* Nb₃RuK₂O₁₁ (P1, no. 1), (101̄) facet, from the bulk band edges: ML-r²SCAN+U ionisation energy 5.86 eV